Surrogate-model predictions for known or invented materials (not first-principles results):

With ML-r2SCAN, we obtain for K₃₆CrAg₁₇Sb₁₈ (potassium chromium silver antimonide) (No. 2) an electron band mass of 1.5 m₀.
With ML-r2SCAN, we obtain for Y4Ge2C (I4/mmm) a plasma energy ħω_p of 1.1 eV.
With ML-r2SCAN+rVV10, we obtain for SnSb₂Se₅ (No. 1) (remark: without LO-TO splitting) a highest-frequency Γ mode without LO–TO splitting of 252 1/cm.
Calculations on BaRhSn (Pnma) with ML-r2SCAN yield a predicted band-gap energy of 0.0 eV.
Calculations on monolayer TiS3 on Pt(110) with ML-r2SCAN+rVV10 with HSE06 band edges (remark: this method failed a lab check) yield a Schottky barrier to the conduction band of 0.2 eV.
With ML-r2SCAN, we obtain for ZnCdAsP (No. 146) an ε(0) of 23.
Calculations on the V₃Sn/zinc oxide (101̄0) interface with ML-r2SCAN with HSE06 band edges (remark: this method failed a lab check) yield a Schottky barrier to the conduction band of -0.2 eV.
With ML-r2SCAN with HSE06 band edges, we obtain for a Ge-for-F substitution in LiAuF₄ (lithium tetrafluoroaurate) (No. 15) (at the defect's most favorable μ limit) (remark: further charges may be stable) a defect formation energy E^f for a mid-gap Fermi level of 5.7 eV.